Calculated results with some random noise added

wurtzite zinc monoxide, Cu–H complex (Cu_{Zn}–H_{i})
functional: approximate HSE
transition level above valence band (+1/0): 1.59 eV

wurtzite aluminium nitride (space group P63mc, #186), Be–Mg complex (BeAl–MgAl)
functional: approximate HSE
transition level above valence band (-1/-2): 1.73 eV

monoclinic zirconium(IV) oxide, Cl–Ge complex (ClO–GeZr)
functional: approximate HSE
remark: Cl_O–Ge_Zr(+5) may not be converged; the host may rearrange around Cl_O–Ge_Zr(+5)
transition level above valence band (+5/+1): 0.73 eV

wurtzite GaN (space group P63mc), Mn on Ga's site next to a vacancy of Ga
functional: approximate HSE
transition level above valence band (+2/+1): 0.7 eV

monoclinic hafnium(IV) oxide, Ba–Si complex (BaHf–SiHf)
functional: approximate HSE
remark: the host may rearrange around Ba_Hf–Si_Hf(0)
transition level above valence band (0/-2): 2.37 eV

gallium(III) antimonide-I, Be–H complex (Be_{Ga}–H_{i})
functional: approximate HSE
remark: at or just beyond a band edge in HSE06
transition level above valence band (0/-2): 0.71 eV

beta-gallium sesquioxide, N-for-O substitution (NO)
functional: approximate HSE
transition level above valence band (0/-1): 2.07 eV

elemental silicon-I, Sn–Zn complex (SnSi–ZnSi)
functional: approximate HSE
transition level above valence band (-1/-2): 0.76 eV

beta-trisilicon tetranitride, vacancy–H complex (V_{Si}–H_{i})
functional: approximate HSE
remark: the host may rearrange around v_Si–H_i(0); the host may rearrange around v_Si–H_i(-1)
transition level above valence band (0/-1): 1.35 eV

HfZrO4 (hafnium zirconate) (space group Pc, #7), Sc–Sr complex (ScHf–SrHf), ordered arrangement of the alloy atoms
functional: approximate HSE
remark: the host may rearrange around Sc_Hf–Sr_Hf(+2); the host may rearrange around Sc_Hf–Sr_Hf(+1)
transition level above valence band (+2/+1): -0.12 eV

InGaZnO4 (indium gallium zinc oxide) (space group P2/m, #10), Hf–vacancy complex (HfIn–VO), ordered arrangement of the alloy atoms
functional: approximate HSE
transition level above valence band (+3/+1): 2.5 eV

CaF2 (calcium difluoride) (space group Fm-3m, #225), Na–O complex (NaCa–OF)
functional: approximate HSE
transition level above valence band (-1/-2): 5.01 eV